Machine-learning estimates, not calculations

* ferroelectric orthorhombic HfO2, nearest-neighbour configuration of Lu substituting for Hf and the O monovacancy: estimated HSE06 stabilization energy of the pair in Lu_Hf(-1) + v_O(0) → Lu_Hf–v_O(-1) 0.03 eV
* crystalline InGaZnO4, with Ga and Zn ordered in rows, N_O-Ta_Zn pair: ML-estimated HSE06 Fermi-level-dependent binding energy at mid-gap 1.13 eV
* SiC, substitutional Y on the Si sublattice diffusing with a Si vacancy with charge +1, 4H: ML-r2SCAN migration barrier 5.69 eV
* BN [F-43m], Re(B) diffusing via V(B), q = -4, zinc-blende: ML-HSE06 migration barrier 3.49 eV
* wurtzite AlN, substitutional Lu on the Al site immediately neighbouring one Li atom in an interstitial position: surrogate HSE06 charge-conserving binding energy for Lu_Al(0) + Li_i(-1) → Lu_Al–Li_i(-1) 0.84 eV
* InP [F-43m], Pt interstitial in the 0 charge state, zinc-blende: ML-predicted HSE06 migration enthalpy 0.74 eV
* θ-Al2O3, Sr substituting for Al in the first coordination shell of interstitial H: estimated HSE06 binding energy with pair and constituents neutral 5.37 eV
* rhombohedral LiTaO3, O-site I with an adjacent O vacancy carrying total charge +3: ML-predicted HSE06 rate-limiting migration barrier 2.6 eV
* Si [Fd-3m], Ru in interstitial configuration, q = +1, diamond-cubic: estimated HSE06 migration barrier 0.99 eV
* ZrO2 [P42/nmc], migration of interstitial C, tetragonal, charge +4: ML-estimated r2SCAN migration barrier 1.37 eV
* Ga2O3, As_Ga bound to a nearest-neighbour Ga vacancy in the -1 charge state, β-phase: ML-predicted r2SCAN migration enthalpy 3.21 eV
* wurtzite GaN, complex of arsenic in place of one gallium atom and zinc substituting for gallium: ML-predicted HSE06 binding energy at E_F = mid-gap 1.05 eV
* wurtzite ZnO, As_Zn-F_O complex: estimated HSE06 binding energy (positive if they attract) (As_Zn(+1) + F_O(+1) → As_Zn–F_O(+2)) -0.26 eV